At the ML-DFT-r2SCAN level, TbBi2O4Br (P4/mmm) (at 300 K) shows a phonon thermal conductivity of the isotopically pure crystal of 6.9 W m-1 K-1.
According to ML-DFT-r2SCAN, ordered Zn0.5Hg0.5GeO3 (P-1, #2) (temperature: 300) has an average lattice thermal conductivity κ_L at 300 K without isotope scattering (Boltzmann transport equation, r2SCAN) of 2.60 W m-1 K-1.
According to ML-DFT-r2SCAN, Tl2Ag2HgZn3P4Se12 (C2) (temperature: 300) has an average lattice thermal conductivity κ_L at 300 K without isotope scattering (Boltzmann transport equation, r2SCAN) of 0.275 W m-1 K-1.
At the ML-r2SCAN+U level, Mg2NiAlO6 (P4/n, #85) (300 K) shows a phonon thermal conductivity of the isotopically pure crystal of 12.2 W m-1 K-1.
According to ML-DFT-r2SCAN, Sr2GdVO6 (P21/c, #14) (300 K) has a phonon thermal conductivity of the isotopically pure crystal of 1.99 W m-1 K-1.
At the ML-r2SCAN+rVV10 level, Mg2As2Te2S3 (P-3m1) shows an average lattice thermal conductivity κ_L at 300 K without isotope scattering (Boltzmann transport equation, r2SCAN) of 2.07 W m-1 K-1.
According to ML-DFT-r2SCAN, ScPbSbO6 (P42nm) (temperature: 300) has an average lattice thermal conductivity κ_L at 300 K without isotope scattering (Boltzmann transport equation, r2SCAN) of 14.7 W m-1 K-1.
According to ML-r2SCAN+rVV10, AgMnInSe3 (I-42d, #122) (temperature: 300) has an average lattice thermal conductivity κ_L at 300 K without isotope scattering (Boltzmann transport equation, r2SCAN) of 0.98 W m-1 K-1.
According to ML-DFT-r2SCAN, GaSnO(PO3) (Pnma, #62) (300 K) has a phonon thermal conductivity of the isotopically pure crystal of 1.87 W m-1 K-1.
According to ML-DFT-r2SCAN, Sr3Ga3N5 (C2/c, #15) has an average lattice thermal conductivity κ_L at 300 K without isotope scattering (Boltzmann transport equation, r2SCAN) of 2.46 W m-1 K-1.
According to ML-DFT-r2SCAN, Be2CuO3 (Fdd2, #43) (temperature: 300) has an average lattice thermal conductivity κ_L at 300 K without isotope scattering (Boltzmann transport equation, r2SCAN) of 17.9 W m-1 K-1.
At the ML-r2SCAN+rVV10 level, Ga5As3S3 (Cm) shows an average lattice thermal conductivity κ_L at 300 K without isotope scattering (Boltzmann transport equation, r2SCAN) of 14.0 W m-1 K-1.
According to ML-r2SCAN+rVV10, HgGa2Te4 (I-4, #82) has an average lattice thermal conductivity κ_L at 300 K without isotope scattering (Boltzmann transport equation, r2SCAN) of 1.97 W m-1 K-1.
At the ML-r2SCAN+rVV10 level, Rb3TaTe4 (Pnma, #62) (temperature: 300) shows an average lattice thermal conductivity κ_L at 300 K without isotope scattering (Boltzmann transport equation, r2SCAN) of 0.240 W m-1 K-1.
According to ML-r2SCAN+rVV10, ordered In0.5Ga0.5Se (Pnma, #62) (temperature: 300) has an average lattice thermal conductivity κ_L at 300 K without isotope scattering (Boltzmann transport equation, r2SCAN) of 4.2 W m-1 K-1.
At the ML-r2SCAN+rVV10 level, RbMgInSe3 (I-42d) (temperature: 300) shows an average lattice thermal conductivity κ_L at 300 K without isotope scattering (Boltzmann transport equation, r2SCAN) of 0.92 W m-1 K-1.
At the ML-DFT-r2SCAN level, CdGaAsS (P3m1, #156) (temperature: 300) shows an average lattice thermal conductivity κ_L at 300 K without isotope scattering (Boltzmann transport equation, r2SCAN) of 15.5 W m-1 K-1.
According to ML-DFT-r2SCAN, Sr2ScAsO6 (Fm-3m, #225) (300 K) has a phonon thermal conductivity of the isotopically pure crystal of 8.3 W m-1 K-1.
At the ML-DFT-r2SCAN level, ordered Hg0.5Mg0.5S (P3m1, #156) shows an average lattice thermal conductivity κ_L at 300 K without isotope scattering (Boltzmann transport equation, r2SCAN) of 3.11 W m-1 K-1.
According to ML-r2SCAN+rVV10, La2Y2As2Se3 (P-3m1, #164) has an average lattice thermal conductivity κ_L at 300 K without isotope scattering (Boltzmann transport equation, r2SCAN) of 5.3 W m-1 K-1.
At the ML-r2SCAN+rVV10 level, Zn3Sb2P4 (I212121, #24) (temperature: 300) shows an average lattice thermal conductivity κ_L at 300 K without isotope scattering (Boltzmann transport equation, r2SCAN) of 7.9 W m-1 K-1.
According to ML-DFT-r2SCAN, Na2Al2Si3O10 (Fdd2, #43) (300 K) has a phonon thermal conductivity of the isotopically pure crystal of 1.95 W m-1 K-1.
At the ML-DFT-r2SCAN level, Al2TiO5 (Pnma, #62) shows an average lattice thermal conductivity κ_L at 300 K without isotope scattering (Boltzmann transport equation, r2SCAN) of 12.1 W m-1 K-1.
At the ML-DFT-r2SCAN level, BaZn2GaAs3 (P63mc, #186) (300 K) shows a phonon thermal conductivity of the isotopically pure crystal of 2.93 W m-1 K-1.